Estimates for ideal, clean interfaces

orthorhombic AuSn4(001)/orthorhombic Ru5Si3(010) junction | ML-estimated r2SCAN+rVV10 | work per unit area to separate the interface into two free surfaces: 2.32 J/m2
cubic ScB12(100)/orthorhombic OsP2(010) junction | ML-estimated r2SCAN+rVV10 (remark: this method failed a lab check: work of separation) | work per unit area to separate the interface into two free surfaces: 2.99 J/m2
rhombohedral AgScO2(01-12)/cubic RuTe2(100) junction | ML-estimated r2SCAN+rVV10 | work per unit area to separate the interface into two free surfaces: 0.64 J/m2
cubic C(111)/tetragonal CuGaS2(110) junction | ML-estimated r2SCAN+rVV10 | work per unit area to separate the interface into two free surfaces: 1.79 J/m2
cubic LaSe(100)/trigonal BaZnO2(01-12) junction | ML-estimated r2SCAN+rVV10 (remark: this method failed a lab check: work of separation) | work per unit area to separate the interface into two free surfaces: 1.39 J/m2
tetragonal WSi2(110)/rhombohedral RbLuO2(0001) junction | ML-estimated r2SCAN+rVV10 (remark: this method failed a lab check: work of separation) | work per unit area to separate the interface into two free surfaces: 0.57 J/m2
monoclinic TaSe3(10-1)/hexagonal Hf5Ge3(0001) junction | ML-estimated r2SCAN+rVV10 | work per unit area to separate the interface into two free surfaces: 2.46 J/m2
cubic NiAl(110)/cubic MgTe2(110) junction | ML-estimated r2SCAN+rVV10 (remark: this method failed a lab check: work of separation) | work per unit area to separate the interface into two free surfaces: 1.34 J/m2
CuPd(110) on a Sn-terminated Ti2SnC(0001) substrate | ML-estimated r2SCAN+rVV10 (remark: this method has passed no lab check, and failed one on pairs that react) | reversible work per unit area to separate the interface into two free surfaces: 2.98 J/m2
tetragonal Pd4S(110)/hexagonal BaNiO3(10-10) junction | ML-estimated r2SCAN+rVV10 (remark: this method failed a lab check: work of separation) | work per unit area to separate the interface into two free surfaces: 1.28 J/m2
orthorhombic LaYO3(100)/tetragonal AlInAs2(001) [zincblende (100)] junction | ML-estimated r2SCAN+rVV10 | work per unit area to separate the interface into two free surfaces: 0.96 J/m2
Au(111) on a LaInO3(010) substrate | ML-estimated r2SCAN+rVV10 (remark: this method failed a lab check: a work of adhesion's change between two substrates) | reversible work per unit area to separate the interface into two free surfaces: 1.47 J/m2
cubic Pd(100)/cubic Na2O(111) junction | ML-estimated r2SCAN+rVV10 (remark: this method failed a lab check: work of separation) | work per unit area to separate the interface into two free surfaces: 0.7 J/m2
P4/mbm YB4(110) on Pm-3m Ti3InN(100) | ML-estimated r2SCAN+rVV10 | work per unit area to separate the interface into two free surfaces: 3.86 J/m2
cubic Ge(110)/trigonal BaMg2Bi2(10-11) junction | ML-estimated r2SCAN+rVV10 | work per unit area to separate the interface into two free surfaces: 0.84 J/m2
cubic Co2FeAl(111)/rhombohedral InSe(0001) junction | ML-estimated r2SCAN+rVV10 (remark: this method failed a lab check: work of separation) | work per unit area to separate the interface into two free surfaces: 1.53 J/m2